formula	theory	remark	work of separation [J/m²]
Ru(0001) on YPO4(100) (zircon structure)	ML-r2SCAN+rVV10	this method failed a lab check	0.96
film of hafnium(0001) on sodium tantalate (120) (orthorhombic perovskite structure)	ML-r2SCAN+rVV10	this method failed a lab check	2.10
Ga(010) on SnO2(101) (rutile structure)	ML-r2SCAN+rVV10	this method failed a lab check	1.89
film of tungsten(110) on hafnium monosilicide (210) (FeB structure)	ML-r2SCAN+rVV10	this method failed a lab check	4.26
film of calcium(111) on Ta-terminated ditantalum nitride (10−11) (ε-Fe2N structure)	ML-r2SCAN+rVV10	this method failed a lab check	2.51
film of antimony(0001) on dititanium nitride (110) (anti-rutile structure)	ML-r2SCAN+rVV10	this method failed a lab check	2.35
K(110) on NiGe(111) (MnP structure)	ML-r2SCAN+rVV10	this method failed a lab check	1.22
Ta(110) on MgWO4(−111) (wolframite structure)	ML-r2SCAN+rVV10	this method failed a lab check	2.23
Pt(111) on ScB2(10−11) (aluminium diboride structure)	ML-r2SCAN+rVV10	this method failed a lab check	4.44
film of zinc(0001) on zinc oxide (10−10) (wurtzite structure)	ML-r2SCAN+rVV10	this method failed a lab check	1.07
Au(111) on Sr-ended SrHfO3(010) (orthorhombic perovskite structure)	ML-r2SCAN+rVV10	this method failed a lab check	0.79
TiAl(101) on TaSi2(10−11) (C40 structure)	ML-r2SCAN+rVV10	this method failed a lab check	3.44
film of silver(111) on lithium chloride (001) (rock salt structure)	ML-r2SCAN+rVV10	this method failed a lab check	0.36
film of lead(111) on Al$_2$SiO$_5$(001) (andalusite structure)	ML-r2SCAN+rVV10	this method failed a lab check	0.50
film of gold(111) on potassium chloride (001) (rock salt structure)	ML-r2SCAN+rVV10	this method failed a lab check	0.39
film of nickel(001) on Ti-terminated pentatitanium trisilicide (0001) (Mn5Si3 structure)	ML-r2SCAN+rVV10	this method failed a lab check	4.45
film of palladium(001) on N-terminated ditantalum nitride (11−21) (ε-Fe2N structure)	ML-r2SCAN+rVV10	this method failed a lab check	3.17
Au(111) on LaAlO3(11−20) (rhombohedral perovskite structure)	ML-r2SCAN+rVV10	this method failed a lab check	0.83
film of silver(001) on Si-terminated trivanadium silicide (111) (A15 structure)	ML-r2SCAN+rVV10	this method failed a lab check	2.43
film of niobium(110) on C-terminated tungsten carbide (0001) (tungsten carbide structure)	ML-r2SCAN+rVV10	this method failed a lab check	6.59
CuZn(110) on PbWO4(001) (scheelite structure)	ML-r2SCAN+rVV10	this method failed a lab check	0.52
film of nickel monoaluminide (110) on SrO-terminated strontium titanate (001) (cubic perovskite structure)	ML-r2SCAN+rVV10	this method failed a lab check	1.01
film of antimony(0001) on yttrium orthovanadate (100) (zircon structure)	ML-r2SCAN+rVV10	this method failed a lab check	0.32
film of niobium(110) on B-terminated ditantalum boride (001) (CuAl2 structure)	ML-r2SCAN+rVV10	this method failed a lab check	5.17
film of thallium(0001) on ruthenium monosilicide (110) (caesium chloride structure)	ML-r2SCAN+rVV10	this method failed a lab check	1.44
Ru(0001) on MgCO3(10−14) (calcite structure)	ML-r2SCAN+rVV10	this method failed a lab check	0.69
film of ruthenium(0001) on zirconium disilicide (111) (C49 structure)	ML-r2SCAN+rVV10	this method failed a lab check	4.22
Ce(001) on Nb2O5(111) (B-type pentoxide structure)	ML-r2SCAN+rVV10	this method failed a lab check	2.57
Os(0001) on B2O3(01−11) (trigonal boria structure)	ML-r2SCAN+rVV10	this method failed a lab check	0.54
film of iridium(001) on La-terminated lanthanum oxyorthosilicate (010) (X1 oxyorthosilicate structure)	ML-r2SCAN+rVV10	this method failed a lab check	1.33
film of tantalum(110) on zinc oxide (11−20) (wurtzite structure)	ML-r2SCAN+rVV10	this method failed a lab check	2.84
Pt(111) on Si-ended Mo3Si(110) (A15 structure)	ML-r2SCAN+rVV10	this method failed a lab check	4.34